Learned estimates of DFT results for known or invented materials (not calculations)

Ca migration by the vacancy mechanism in Ca3Te2O9 (space group C2/c) (charge: 2, path: the easiest) was studied in ML-r2SCAN on a learned potential's paths, where its migration barrier equals 1.34 eV.
Within ML-r²SCAN, Hf2AlC (space group No. 160) is found to have a resistivity at 300 K of 15.0 μΩ cm.
LaSbO3 (space group No. 160) was studied in ML-r²SCAN, where its static dielectric constant equals 10.1.
AgGaSiS4 (space group No. 82) was studied in ML-r²SCAN, where its electron effective mass equals 0.35 m_e.
Within ML-r2SCAN+rVV10, LiHSO4 (space group No. 155) is found to have an electron effective mass of 0.60 m_e.
Within ML-HSE06, Sc6HO (space group No. 163) is found to have a predicted band gap of 0.00 eV.
Within ML-r²SCAN, the (221) surface of Pr2PdO4 (space group No. 64) is found to have a surface energy of 1.17 J/m2.
P4/nmm LaOCl(001) on a R-3 NiTiO3(10-11) substrate was studied in ML-r2SCAN+rVV10 with HSE06 band edges, where its valence offset (film less substrate) equals -0.63 eV.
Cmcm TiSi2(021)/P63/mmc Li3As(10-11) was studied in ML-r2SCAN+rVV10 (remark: this method failed a lab check), where its work of separation equals 1.03 J/m².
Ibam Ba2ZnAs2(110)/R-3m Sr2NI(0001), lattice match 2 was studied in ML-r2SCAN+rVV10 (remark: this method failed a lab check), where its work of separation equals 0.29 J/m².
the ScB2/CdTe(001) interface was studied in ML-r2SCAN with HSE06 band edges (remark: this method failed a lab check), where its electron barrier equals 0.38 eV.
Ta16.5Si13.6La5.7O38.5N25.7 glass was studied in an ML model of a learned potential, where its density equals 6.04 g/cm³.
Within ML-r2SCAN with HSE06 band edges, a vacancy on the fluorine sublattice in LuInF6 (space group No. 31) (remark: further charges may be stable) is found to have a transition level above valence band (0/-1) of 5.89 eV.
Within ML-HSE06 + spin-orbit coupling, an In0.3125Ga0.6875As0.125Sb0.875/AlAs1−xSbx (x = 0.625) heterostructure on a (001) AlAs0.25Sb0.75 substrate (remark: this method failed a lab check) is found to have an electron barrier from the first layer into the second of 0.42 eV.
Within ML-r²SCAN, Fr7Zn2Sb4Pd7 (space group No. 139) is found to have a plasma frequency of 1.73 eV.
Within ML-r2SCAN+rVV10, monolayer WSSe (S side down) on Al(111) is found to have a unrelaxed work of separation of 0.39 J/m².
LiZn3PN4 (space group P-43m) was studied in ML-r²SCAN (remark: without LO-TO splitting), where its highest zone-center phonon equals 861 cm-1.
Within ML-r2SCAN+U, K7Ba5Tl7O12 (space group No. 8) is found to have a formation energy of -1.65 eV/atom.
La35.2Si5.7O48.4N10.6 glass was studied in ML-r2SCAN+rVV10 (remark: a learned potential made the glass), where its density equals 5.93 g/cm³.
O migration by the vacancy mechanism in PON9 (space group P21/c) (charge: -2, path: the easiest) was studied in ML-HSE06 on a learned potential's paths, where its migration barrier equals 1.29 eV.
The (150) surface of Ba6Sr3In (space group No. 71) was studied in ML-r²SCAN, where its work function equals 2.40 eV.
Pm-3m ScAl3(100) on a R3m KNO3(11-20) substrate was studied in ML-r2SCAN+rVV10 with HSE06 band edges (remark: this method failed a lab check), where its electron barrier equals 0.74 eV.
Sn3CO2 (space group Cmcm) was studied in ML-GGA-PBEsol, where its shear modulus equals 21.8 GPa.
Within ML-r2SCAN with HSE06 band edges, Mn on Ge's site in BaGe2O5 (space group Cmce) (remark: further charges may be stable) is found to have a transition level above valence band (0/-1) of 3.02 eV.